Estimates, from a fitted model

Each compound, then its ML-estimated bandgap [eV]
hexagonal Cd0.6Zn0.4S0.5Se0.5 (P6_3mc): 2.4
La3AgGeSe7: 2.0
Ge0.97Pt0.03C: 2.2
Cs0.2Tl0.8Br: 3.2
C4Cl8Co2Sr9: 0.8
Zr2Cr3As3S13: 1.1
NaIn0.9Al0.1SnS4: 2.5
AlNaO3Sr: 5.6
BaGaInS4: 3.5
Er0.02Tm0.98Al3B4O12: 7.2
Mg0.6Zn0.4Sb: 0.75
monoclinic Co4Fe3KO9 (P2/c): 1.6
Ga2Mg6Se11Sn: 2.2
Eu2O4Sr: 3.5
EuO4RbSi: 3.4
BaCu2O4Sn: 1.9
Se0.8Te0.2: 1.4
Cs2Ti0.7Sn0.3Br6: 1.8
Mn0.02Cd0.98S: 2.5
CsDyH2MnC2O9: 2.4
Cs2CuGe: 1.5
O6Rh2Te: 1.5
H6I3NSSn: 1.9
Cr0.4715Fe0.4715O: 2.1
Hf4Lu2O11: 5.1
Ag2GeNd2S6: 2.3
cubic Li0.25Cs0.75Br (Fm-3m): 6.7
Cu2S4SnCd0.95Fe0.05: 1.4
CrCsS2: 1.6
cubic In2OTe3Zn (Fd-3m): 1.2
Ag2Ba3(GeS4)2: 2.7
Ag3SBr0.6I0.4: 1.0